Machine-learning estimates for materials that may not exist:

When In0.4375Ga0.5625Sb/InAs on InAs(001) is calculated with ML-HSE06+SOC (remark: this method failed a lab check), the hole barrier from the first layer into the second is 0.8 eV.